Estimates from a network trained on simulations for real and hypothetical materials (not first-principles results).

With ML-r²SCAN, we obtain for Sr2Ir4GeP3 (P-4m2) an elastic constant (C13) of 119 GPa.
With ML-r²SCAN, we obtain for the (011) surface plane of ordered Ba0.5Ca0.5Mg2Pd (Pnma) a tensile surface stress averaged over directions of 0.4 N/m.
Calculations on the point defect N_S in BaCu2GeS4 (P3_121) (in the growth regime where the defect forms most readily) with ML-r2SCAN with HSE06 band edges (remark: further charges may be stable) yield a formation energy with Fermi level at valence band top (charge 0) of 2.8 eV.
With ML-r²SCAN, we obtain for ordered LaPt2Ge1.5Sn0.5 (P-4m2) an interband ε2 (3 eV) of 10.